1. Hf3Co2 (space group Immm): ML-r2SCAN estimated energy band gap 0.00 eV
2. ScHf₂N (space group P2/m, No. 10): ML-r2SCAN estimated energy band gap 0.00 eV
3. AgAuTe₂ (space group P4/mmm, No. 123): ML-r2SCAN estimated energy band gap 0.00 eV
4. Mg6PdSb2 (space group P-62m): ML-r2SCAN estimated energy band gap 0.00 eV
5. Ca₅Sb₂As₂ (space group Cmce, No. 64): ML-r2SCAN+rVV10 estimated energy band gap 0.39 eV
6. Lu₂ThGe₃Pd₃ (space group P6̄2m, No. 189): ML-r2SCAN estimated energy band gap 0.00 eV
7. Al₃In₃Cu₂Sb₄Te₄ (space group Cmcm, No. 63): ML-r2SCAN estimated energy band gap 0.48 eV
8. Sr₆Sb₂P (space group P2₁/c, No. 14): ML-r2SCAN+rVV10 estimated energy band gap 0.00 eV
9. Hf10In7Mo10N23 (space group P-3m1): ML-PBEsol estimated energy band gap 0.00 eV
10. Sc₃ZrH₈ (space group I4/mmm, No. 139): ML-r2SCAN estimated energy band gap 0.00 eV
11. Ta₃Ni₂Sb₃ (space group P6₃/mcm, No. 193): ML-r2SCAN estimated energy band gap 0.00 eV
12. ZrAuIn (space group P-62c): ML-r2SCAN estimated energy band gap 0.00 eV